# Predictions of a model fitted to DFT for real and hypothetical materials (not first-principles results)

We ran ML-r²SCAN on the AlN(10-10)–Hf4CuSi4 interface and found that its interface energy is 2.0 J/m^2.
We ran ML-r2SCAN+rVV10 on Fr2LiAlP2 [Ibam] and found that its predicted electronic band gap is 1.7 eV.
When the InP(110)–YH2 interface is calculated with ML-r2SCAN with HSE06 band edges (remark: this method failed a lab check), the ΦBn is 0.1 eV.
We ran ML-r2SCAN+rVV10 on Ni(111) on Ta3N5(110) (pseudobrookite structure) (remark: this method failed a lab check) and found that its ideal work of separation is 2.2 J/m^2.